Calculated results with some random noise added

1. sinoite (Si2N2O), first-neighbour pair formed by a single Si vacancy and O substituting for N: approximate HSE06 (remark: O_N–v_Si(-3) may not be converged; O_N–v_Si can rearrange into a lower defect) energy of the -2/-3 transition below the conduction band bottom 3.04 eV